# Properties predicted by machine learning for materials that may not exist (not calculations)

We ran ML-r²SCAN on Mg4IrAg (space group C2/m) and found that its daylight transmission at 10 nm thickness is 27.4 %.
When Mg₃Ni₂Si (magnesium nickel silicide) (space group #227) is calculated with ML-r²SCAN, the daylight transmission at 10 nm thickness is 20.6 %.